# Approximate values from a learned model for known or invented materials

At the ML-r2SCAN+rVV10 level, amorphous Ge$_{0.42}$Sb$_{0.18}$Te$_{0.4}$ (remark: a learned potential made the glass) shows a ΔE$_{f}$ of 0.09 eV atom⁻¹.
According to ML-r2SCAN+rVV10, amorphous Ni72Nb16Ge12 oxide (remark: a learned potential made the glass) has a ΔE$_{f}$ of -1.91 eV atom⁻¹.
According to ML-r2SCAN+rVV10, amorphous Hf$_{0.43}$B$_{0.44}$C$_{0.06}$H$_{0.07}$ (3.013 g/cc) (remark: a learned potential made the glass) has a ΔE$_{f}$ of -0.14 eV atom⁻¹.
At the ML-r2SCAN+rVV10 level, amorphous Co$_{0.35}$Si$_{0.65}$ (2.510 g/cc) (remark: a learned potential made the glass) shows a ΔE$_{f}$ of 0.00 eV atom⁻¹.
According to ML-r2SCAN+rVV10, amorphous AlBaSiLaO$_{x}$N$_{y}$ (Al:Ba:Si:La = 48:23:19:10, O:N = 24:76) (remark: a learned potential made the glass) has a ΔE$_{f}$ of -1.77 eV atom⁻¹.
According to ML-r2SCAN+rVV10, amorphous Si62Mg34B4 oxide (remark: a learned potential made the glass) has a ΔE$_{f}$ of -2.95 eV atom⁻¹.
According to ML-r2SCAN+rVV10, glassy 61.1SrO-27.8Ta2O5-7.6B2O3-3.5Al2O3 (mol%) (remark: a learned potential made the glass) has a ΔE$_{f}$ of -3.17 eV atom⁻¹.
According to ML-r2SCAN+rVV10, amorphous Si$_{0.52}$B$_{0.27}$Sn$_{0.21}$O$_{1.865}$ (remark: a learned potential made the glass) has a ΔE$_{f}$ of -2.55 eV atom⁻¹.
At the ML-r2SCAN+rVV10 level, amorphous In$_{0.59}$Mg$_{0.31}$Ge$_{0.1}$O$_{1.395}$ (remark: a learned potential made the glass) shows a ΔE$_{f}$ of -2.06 eV atom⁻¹.
At the ML-r2SCAN+rVV10 level, amorphous B$_{0.89}$Ti$_{0.11}$O$_{1.555}$ (remark: a learned potential made the glass) shows a ΔE$_{f}$ of -2.64 eV atom⁻¹.
At the ML-r2SCAN+rVV10 level, amorphous Si90Ca10 oxynitride with 48% N (remark: a learned potential made the glass) shows a ΔE$_{f}$ of -2.01 eV atom⁻¹.
According to ML-r2SCAN+rVV10, amorphous Al$_{0.79}$Si$_{0.17}$P$_{0.04}$O$_{1.625}$ (remark: a learned potential made the glass) has a ΔE$_{f}$ of -3.12 eV atom⁻¹.